Estimated by a model fitted to DFT

hexagonal La2O3 [P-3m1], F_O-Te_O complex / estimated HSE06 / energy lowering upon pairing, F_O(+1) + Te_O(0) → F_O–Te_O(+1) 0.38 eV
GaN, 0 state of interstitial Nb atoms, wurtzite / ML-predicted HSE06 / migration enthalpy 1.47 eV
monoclinic ZrO2 [P21/c], Ga_Zr substitutional defect with the V_Zr defect as its nearest neighbour / estimated HSE06 (remark: shallow levels aren't counted) / 0/-1 level relative to the VBM 1.14 eV
HfZrO4 [Pc], N_O-N_i complex, an ordered alloy / ML-predicted HSE06 (remark: shallow levels aren't counted) / +5/+4 level, VBM-referenced 0.84 eV
h-BN [P63/mmc], Mg on B's site next to interstitial F / surrogate HSE06 / stabilization energy of the pair in Mg_B(+1) + F_i(+1) → Mg_B–F_i(+2) 1.29 eV
bixbyite In2O3, nearest-neighbour configuration of the K interstitial and the Ca_In substitutional defect / ML-estimated HSE06 / binding energy (positive if they attract) (Ca_In(0) + K_i(+1) → Ca_In–K_i(+1)) 0.33 eV
Si-I, Pd_Si-Na_i pair / surrogate HSE06 (remark: shallow levels aren't counted) / transition level for +1/0 relative to the VBM 0.52 eV
α-CaF2, vanadium in an interstitial position next to vanadium in an interstitial position / ML-estimated HSE06 (remark: shallow levels aren't counted) / transition level above valence band (+1/0) 7.45 eV
β-Ga2O3 [C2/m], Li_i defect as a nearest neighbour of O at an interstitial site / surrogate HSE06 / binding energy of the +2 complex -0.18 eV
α-Al2O3, complex of nitrogen at an oxygen site and a tin atom occupying an aluminum site / estimated HSE06 (remark: shallow levels aren't counted) / 0/-2 level relative to the VBM 6.64 eV
AlAs, mobile interstitial Ge in the -2 charge state, zinc-blende / estimated r2SCAN / long-range migration barrier 1.2 eV
GeO2, As on interstitial sites in the -1 charge state, rutile / ML-predicted HSE06 / energy barrier for diffusion (excluding formation) 0.96 eV
α-quartz SiO2, Hf on Si's site next to Li on Si's site / estimated HSE06 / energy lowering upon pairing, Hf_Si(0) + Li_Si(-1) → Hf_Si–Li_Si(-1) 1.76 eV
baddeleyite-type HfO2, F on the O site next to a Be_i interstitial / ML-predicted HSE06 / Fermi-level-dependent binding energy at mid-gap -0.45 eV
4H-SiC, one Cd atom in place of a host Si atom and one N atom in place of a host C atom side by side / ML-HSE06 / binding energy (positive if they attract) (Cd_Si(-1) + N_C(+1) → Cd_Si–N_C(0)) 1.43 eV
zinc-blende GaSb [F-43m], first-neighbour pair formed by the Zr_Ga substitutional defect and Zr occupying one Ga site / ML-predicted HSE06 (remark: shallow levels aren't counted) / +2/+1 level below the conduction band minimum 0.07 eV
zinc-blende BAs, C-on-As substitution next to P occupying one B site / ML-predicted HSE06 / binding energy (attraction positive) for C_As(-1) + P_B(+2) → C_As–P_B(+1) 1.65 eV
C, Si_int [-2], diamond-cubic / ML-HSE06 / migration barrier 4.28 eV
wurtzite AlN, nearest-neighbor pair of titanium at an aluminum site and tin in place of one aluminum atom / ML-predicted HSE06 / binding energy (positive if they attract) (between neutral defects) 0.66 eV
molybdenite (MoS2) [P63/mmc], Sr on the Mo sublattice as a nearest neighbour of the Cl_S substitutional defect / ML-HSE06 / binding energy (positive if they attract) (Fermi level at mid-gap) 1.49 eV
litharge-type SnO, interstitial F atom immediately neighbouring Fe at a site normally held by Sn / ML-predicted HSE06 (remark: shallow levels aren't counted) / transition level above valence band (0/-1) 0.54 eV
germanium, N on Ge's site next to Y on Ge's site / surrogate HSE06 / binding energy (positive if they attract) (N_Ge(-1) + Y_Ge(-1) → N_Ge–Y_Ge(-2)) 1.23 eV
Y2O3 [Ia-3], vacancy-mediated As diffusion, bixbyite, on O's site, paired with a vacancy of O, charge +3 / surrogate HSE06 / migration energy 1.97 eV
zinc-blende GaAs, As_Ga-In_Ga complex / estimated HSE06 (remark: shallow levels aren't counted) / ε(+1/0) − E_V 0.81 eV